Estimates for ideal, clean interfaces

Fm-3m PtSn2(110)/Pm-3m PdCu3(110) interface; ML-predicted r2SCAN+rVV10; work of separation W_sep 2.46 J/m²
Al(111) on a SrO-terminated SrTiO3(001) (cubic perovskite type) substrate; ML-predicted r2SCAN+rVV10 (remark: this method failed a lab check: a work of adhesion's change between two substrates); work of separation W_sep 1.13 J/m²
P-6m2 WN(0001) on I41/amd YSi2(001); ML-predicted r2SCAN+rVV10; work of separation W_sep 4.34 J/m²
F-43m TmNiSb(110)/Pnma BaCu2S2(100) interface; ML-predicted r2SCAN+rVV10; work of separation W_sep 1.91 J/m²
Sn(100) on a Sr-terminated SrZrO3(010) (orthorhombic perovskite type) substrate; ML-predicted r2SCAN+rVV10 (remark: this method failed a lab check: a work of adhesion's change between two substrates); work of separation W_sep 0.73 J/m²
Pnma Pt3Ge2(100)/Cmcm Nb2B3(010) interface; ML-predicted r2SCAN+rVV10; work of separation W_sep 4.48 J/m²
Fm-3m PaN(111)/P63/mmc Tb(10-10) interface; ML-predicted r2SCAN+rVV10; work of separation W_sep 3.09 J/m²
I4/mcm Zr2Si(001) on Fm-3m BaS(100); ML-predicted r2SCAN+rVV10 (remark: this method failed a lab check: work of separation); work of separation W_sep 1.26 J/m²
Re(0001) on a PdSi(111) (MnP type) substrate; ML-predicted r2SCAN+rVV10 (remark: this method has passed no lab check, and failed one on pairs that react); work of separation W_sep 3.85 J/m²
Y(0001) on a Ta2O5(100) (B-type pentoxide type) substrate; ML-predicted r2SCAN+rVV10 (remark: this method failed a lab check: a work of adhesion's change between two substrates); work of separation W_sep 2.42 J/m²
TiN(001) on YB2(10−11) (aluminium diboride structure); ML-predicted r2SCAN+rVV10 (remark: this method has passed no lab check, and failed one on pairs that react); work of separation W_sep 2.04 J/m²
P-31m Ta2N(11-2-1) on P42/nmc ZrO2(001); ML-predicted r2SCAN+rVV10 (remark: this method failed a lab check: work of separation); work of separation W_sep 2.12 J/m²
P-6m2 ZrTe(11-20)/C2/c YNbO4(010) interface; ML-predicted r2SCAN+rVV10 (remark: this method failed a lab check: work of separation); work of separation W_sep 0.75 J/m²
Cu(001) on a SnO2-terminated BaSnO3(001) (cubic perovskite type) substrate; ML-predicted r2SCAN+rVV10 (remark: this method failed a lab check: a work of adhesion's change between two substrates); work of separation W_sep 1.66 J/m²
P63/mmc Tc(10-10)/P63/mmc MnBi(10-10) interface; ML-predicted r2SCAN+rVV10; work of separation W_sep 2.64 J/m²
Cmcm ScSi(010)/Pnma CaH2(001) interface; ML-predicted r2SCAN+rVV10 (remark: this method failed a lab check: work of separation); work of separation W_sep 1.18 J/m²
P21/m NbSe3(001)/F-43m AlAs(110) interface; ML-predicted r2SCAN+rVV10 (remark: this method failed a lab check: work of separation); work of separation W_sep 0.51 J/m²
P21/m TaSe3(10-2)/Fm-3m CaO(100) interface; ML-predicted r2SCAN+rVV10 (remark: this method failed a lab check: work of separation); work of separation W_sep 0.4 J/m²
Fm-3m Ir2P(100) on Fm-3m Al(100); ML-predicted r2SCAN+rVV10; work of separation W_sep 6.47 J/m²
C2/m Ni3Sn4(100)/P6/mmm LaZn5(11-21) interface; ML-predicted r2SCAN+rVV10; work of separation W_sep 2.52 J/m²
P-3m1 ZrTe2(0001)/R-3m Th3N4(01-15) interface; ML-predicted r2SCAN+rVV10 (remark: this method failed a lab check: work of separation); work of separation W_sep 0.72 J/m²
Fm-3m Co(111)/Cmcm Zr3AlN(010) interface; ML-predicted r2SCAN+rVV10; work of separation W_sep 4.24 J/m²
Cmcm BaPd(010) on P-4m2 CdZnTe2(100) [zincblende (110)]; ML-predicted r2SCAN+rVV10 (remark: this method failed a lab check: work of separation); work of separation W_sep 0.86 J/m²
Fd-3m YPt2(110)/R-3m Sr3V2O8(01-12) interface; ML-predicted r2SCAN+rVV10 (remark: this method failed a lab check: work of separation); work of separation W_sep 1.46 J/m²